# Predictions of a model fitted to DFT (not first-principles results)

According to ML-HSE06, a substitutional Ag impurity at the Zn site (Ag(Zn)) in ZnSe (zinc selenide) in F-43m (remark: further charges may be stable) has a (+/0) level relative to the valence band maximum of 0.0 eV.
At the ML-r2SCAN+rVV10 with HSE06 band edges level, Br on Se's site in BaTeSe3 in Pnma (remark: further charges may be stable) shows a (+/0) level relative to the valence band maximum of 1.0 eV.